Machine-learning estimates, not calculations

With estimated HSE06 hybrid DFT, we obtain for the Cd-Ca pair (Cd_{Hf}–Ca_{Hf}) in monoclinic hafnium oxide in P21/c, no. 14 (remark: shallow levels aren't counted) a transition level (2-/4-) above E_v of 2.06 eV.